Estimates, from a fitted model

ML-estimated enthalpy of formation from the elements [eV/atom]:
Mo₁₇O₄₇ is -1.9
TaO₀.₁₄₉₄C₀.₈₄₆₆ is -0.9
CrO₄S is -1.8
MgN₂ (P4₂/mnm, #136) is -0.30
LiCaF₃ is -3.8
V₂Au₃Se₃S₂ is -0.44
Li₄La₄Ca₂Si₅ is -0.59
MgAs₂F₁₂ is -2.5
Ti₂FePd is -0.41
K₅Al₃F₁₄ is -3.6
Al₃Os is -0.48
Na₃Cu₄As₃H₁₂O₁₉ is -1.3
Ti₁₆O₇ is -1.8
Rb₃TlCuF₈ is -2.4
NdClGe is -1.7
NbCo₂Si is -0.50